Machine-learning estimates, not calculations

wurtzite AlN, P-on-Al substitution next to the N interstitial by ML-HSE06 => energy lowering upon pairing, P_Al(+2) + N_i(-1) → P_Al–N_i(+1) 2.5 eV
ZrO2 (P42/nmc), Mn on Zr moving with a neighbouring V_Zr carrying total charge -1, tetragonal by surrogate r2SCAN => hopping barrier for long-range diffusion 3.09 eV
wurtzite GaN (P63mc), nearest-neighbor pair of Sr in place of one Ga atom and Sr in place of one Ga atom by estimated HSE06 (remark: shallow levels aren't counted) => transition level above valence band (-1/-2) 1.32 eV
α-quartz SiO2, Zn_Si-V_O pair by ML-HSE06 => energy lowering upon pairing, Zn_Si(-1) + v_O(+2) → Zn_Si–v_O(+1) 4.08 eV
4H-SiC, substitutional palladium on the silicon sublattice beside boron in place of one silicon atom by ML-predicted HSE06 => pair binding energy (B_Si(0) + Pd_Si(+1) → B_Si–Pd_Si(+1)) 0.6 eV
theta-Al2O3 (C2/m), Hf-on-Al substitution with a single C atom replacing Al as its nearest neighbour by ML-predicted HSE06 => neutral binding energy 2.51 eV
zinc-blende GaAs, mobile interstitial Sr carrying total charge +2 by estimated r2SCAN => diffusion barrier 1.52 eV
monoclinic HfO2 (P21/c), complex of a single Mn interstitial and Li on the Hf sublattice at nearest-neighbour separation by surrogate HSE06 (remark: shallow levels aren't counted) => -3/-4 level, VBM-referenced 5.47 eV
zinc-blende ZnSe, Mg on Zn's site next to interstitial H by ML-HSE06 => pair binding energy for a Fermi level at mid-gap 0.17 eV
beta-Ga2O3 (C2/m), Cu interstitial paired with N occupying one O site at nearest-neighbour distance by ML-predicted HSE06 => binding energy for all-neutral constituents 2.63 eV
CaF2 (Fm-3m), Sb on Ca's site next to Sr on Ca's site by ML-HSE06 => reaction energy gain for Sb_Ca(+1) + Sr_Ca(+1) → Sb_Ca–Sr_Ca(+2) -0.11 eV
crystalline InGaZnO4, with Ga and Zn ordered in rows, Sn at a site normally held by Zn next to substitutional Li on the Zn site by ML-HSE06 => charge-conserving binding energy for Li_Zn(-1) + Sn_Zn(+2) → Li_Zn–Sn_Zn(+1) 0.85 eV